Estimates for ideal, clean interfaces

Crystal & Functional & Remark & Work of separation [J/m²] \\
\hline
P63/mmc Ti2AlC(0001) on P21212 Pd7Se4(110) & estimated r2SCAN+rVV10 & - & 4.4 \\
film of TaNi2(110) on Cu3Au(111) & estimated r2SCAN+rVV10 & - & 4 \\
film of Fe3O4(110) on NbP(001) & estimated r2SCAN+rVV10 & - & 3.1 \\
film of Tm(10-10) on AlAs(110) & estimated r2SCAN+rVV10 & this method failed a lab check: work of separation & 2.2 \\
Fd-3m YNi2(111) on R-3m B(10-11) & estimated r2SCAN+rVV10 & this method failed a lab check: work of separation & 4.6 \\
CuZn(110) on NaTaO3(001) (orthorhombic perovskite structure) & estimated r2SCAN+rVV10 & this method failed a lab check: a work of adhesion's change between two substrates & 0.8 \\
Pm-3m NdCd(110) on I4/mcm W2B(101) & estimated r2SCAN+rVV10 & - & 3.3 \\
film of TiB2(10-11) on K(110) & estimated r2SCAN+rVV10 & - & 1.1 \\
film of Li2AgSb(100) on Ge(100) & estimated r2SCAN+rVV10 & - & 1.3 \\
film of ZrAl3(001) on Pt3Ge(101) & estimated r2SCAN+rVV10 & - & 4.1 \\
Pm-3m Fe4N(100) on P63/mmc ZrNi3(10-11) & estimated r2SCAN+rVV10 & - & 5.2 \\
film of Fe2B(001) on NiSi3P4(102) & estimated r2SCAN+rVV10 & this method failed a lab check: work of separation & 3.1 \\
film of Ta(100) on Y2BiO2(103) & estimated r2SCAN+rVV10 & - & 2.4 \\
Cd(0001) in contact with cubic perovskite-structured SrVO3(110) & estimated r2SCAN+rVV10 & this method has passed no lab check, and failed one on pairs that react & 0.6 \\
film of TiTe2(0001) on Ta5Si3(211) & estimated r2SCAN+rVV10 & - & 1.4 \\
film of NiGe(001) on Ca2Sn(100) & estimated r2SCAN+rVV10 & this method failed a lab check: work of separation & 1.5 \\